Crystal & Space group & Theory & E_form [eV per atom] \\
\hline
RaSr2In6O12 & P-6 & ML-r²SCAN & -2.2 \\
sodium lanthanum tungsten oxide (NaLaW2O8) & #8 & ML-r2SCAN+rVV10 & -2.8 \\
Sc14Si3Se7 & P-3m1 & ML-r²SCAN & -1.3 \\
intermetallic Co2In5 & #194 & ML-r²SCAN & 0.1 \\
zirconium tin lead oxide (Zr9Sn2Pb4O24) & #62 & ML-r²SCAN & -2.9 \\
CsLa3Ti4Sb2Te2O24 & #147 & ML-r²SCAN & -2.6 \\
erbium zirconium oxide (Er4Zr3O12) & #2 & ML-r²SCAN & -3.9 \\
TiMnV3SiO12 & #8 & ML-r2SCAN+U & -2.6 \\